Estimated by a model fitted to DFT

With ML-r2SCAN+rVV10, we obtain for ScNi2(110) on top of Zn(0001) a work of separation of 3.16 J/m².
With ML-r2SCAN+rVV10, we obtain for Ce(001) on ZrO2(101) (tetragonal zirconia structure) (remark: this method failed a lab check: a work of adhesion's change between two substrates) a work of separation of 1.86 J/m².